Compound & Symmetry & Case & Functional & Remark & Result \\
\hline
Au$_{2}$Ga/AlN(10-10) & - & - & ML-r²SCAN & - & specific interfacial energy 1.38 J m-2 \\
In$_{4}$CaZn & Cmcm & - & ML-r2SCAN+rVV10 & - & ΔH$_{f}$ -0.26 eV/atom \\
YSr$_{4}$Se$_{2}$ & I4$_{1}$/amd & - & ML-HSE06 & - & estimated band gap 0.00 eV \\
Ca$_{3}$SiO$_{5}$ (tricalcium silicate) & P6$_{3}$mc & hydrogen interstitial & an ML model of the study of a defect (r2SCAN, against HSE06's band edges, with one trapped carrier's self-interaction removed) & further charges may be stable & E$_{f}$(defect) at E$_{F}$ = (E$_{V}$ + E$_{C}$)/2 for the most favorable chemical potentials 0.81 eV \\
Ni$_{3}$Fe$_{3}$Mg$_{2}$Se & P2/m & - & ML-r²SCAN & - & estimated band gap 0.00 eV \\
In$_{6}$TeO$_{12}$ (0001) surface & R-3 & - & ML-r²SCAN & - & ionization potential (IP) 7.21 eV \\
a-Te$_{72}$Ga$_{20}$S$_{8}$ & - & - & ML-HSE06 & a learned potential made the glass & estimated electronic band gap ignoring tail states 1.30 eV \\
Sn$_{2}$Be$_{2}$As$_{3}$P & C2 & chromium at the tin position, under the most favorable growth conditions for the defect & ML-r2SCAN with HSE06 band edges & further charges may be stable & midgap formation energy 1.42 eV \\